Output of a DFT surrogate for real and hypothetical materials (not simulated directly)

PbCuAsO₄ (P1̄, triclinic) by ML-r²SCAN => phonon cutoff frequency 861 cm⁻¹
Sr₂As₂S₆ (P2₁/c, monoclinic) by ML-r²SCAN+rVV10 => phonon cutoff frequency 452 cm⁻¹
SrRh₂ (Fd3̄m, cubic) by ML-r²SCAN => phonon cutoff frequency 207 cm⁻¹
CoBi3O6 (R3) by ML-r²SCAN+U => phonon cutoff frequency 615 cm⁻¹